Task: estimate the ML-r²SCAN+rVV10 result for a Pn3̄m SiC₂N₄(110)/P6₃/mmc potassium arsenide (0001) junction, coincidence cell 2.
Answer: interface dipole Δ 2.09 eV

Task: estimate the ML-r²SCAN+rVV10 result for a P6₃/mmc potassium antimonide (0001)/R3m indium monoselenide (0001) junction.
Answer: interface dipole Δ -2.06 eV

Task: estimate the ML-r²SCAN+rVV10 result for a Pnma scandium aluminate (100)/R3̄m KErTe₂(101̄4) junction.
Answer: interface dipole Δ -0.21 eV

Task: estimate the ML-r²SCAN+rVV10 result for P63/mmc Ti(0001) on F-43m AlAs(110), fit 2.
Answer: interface dipole Δ 0.38 eV